Properties predicted by machine learning for known or invented materials (not calculations)

Compound	Symmetry	Method	Estimated band gap [eV]
AuIn2Ti3O6	R-3m	ML-r2SCAN+U	0.00
Te2BaP2	I4/mmm	ML-r2SCAN+rVV10	0.00
GaCo2B2	Pmmm	ML-DFT (r2SCAN)	0.00
In4Al2Se9	P63cm	ML-r2SCAN+rVV10	1.07
AgInCa4	C2/c	ML-DFT (r2SCAN)	0.00
U3InAg4O12	I4/mmm	ML-r2SCAN+U	1.53
Ca5Ge3	P4mm	ML-DFT (r2SCAN)	0.00
In12Ga4Sr	Im-3	ML-DFT (r2SCAN)	0.00